| formula | symmetry | system | method | E_form [eV] |
|---|---|---|---|---|
| Sr4AsSe3 | Pm-3m | neutral As vacancy, As-rich | ML-r2SCAN meta-GGA | 0.43 |
| CdNiS2 | P-4m2 | neutral missing sulfur atom (VS), under sulfur-rich conditions | ML-HSE06 hybrid DFT | 2.56 |
| Hf5Ir2Sb | I4/mcm | neutral missing antimony atom (VSb), under antimony-rich conditions | ML-r2SCAN meta-GGA | 3.50 |
| Sc6As2Te3Se | P4/nmm | neutral As vacancy, As-rich | ML-r²SCAN+rVV10 | 4.16 |